Output of a DFT surrogate (not simulated directly):

Hf-doped Ru at 850 K / ML-DFT (r2SCAN) / grain boundary segregation free energy -0.45 eV
orthorhombic AlCo2 (100) surface in Cmmm / ML-DFT (r2SCAN) / work function φ 4.78 eV
monoclinic MgI2·2H2O in C2/m / ML-r2SCAN+rVV10 / formation energy -1.19 eV/atom
cubic GdNa2SbO6 in Fm-3m / ML-hybrid DFT (HSE06) / predicted bandgap energy 1.80 eV
ScZnGe in P63/mmc / ML-DFT (r2SCAN) / resistivity ρ at 300 K 31.9 μΩ-cm
cubic YSb (100)/cubic InSb (110) / ML-r2SCAN+rVV10 with HSE06 band edges (remark: this method failed a lab check) / electron injection barrier -0.12 eV
Zr in P63/mmc, dilute Sc solute / ML-DFT (r2SCAN) / enthalpy of dissolution of the solute from its elemental form -0.02 eV
MoSSe monolayer (Se side down) supported on Nb (100) / ML-r2SCAN+rVV10 / unrelaxed work of separation W_sep 2.10 J m-2
Co2Ni3Rh in C2/m / ML-DFT (r2SCAN) / plasma frequency 5.52 eV
bilayer FeTaTe4 / ML-r2SCAN+rVV10 (remark: this method failed a lab check) / work of adhesion (Wad) 0.360 J m-2
orthorhombic GaLa2NaS5 in Cmc21, Na_{La} defect / ML-hybrid DFT (HSE06) (remark: further charges may be stable) / transition level ε(+/0) measured from the VBM 0.44 eV
AlAs1−xPx (x = 0.8125)–ZnxCd1−xS (x = 0.625) heterointerface grown on Si0.25Ge0.75(001) / ML-HSE06+SOC (remark: this method failed a lab check) / conduction band offset (Zn0.625Cd0.375S relative to AlAs0.1875P0.8125) -0.02 eV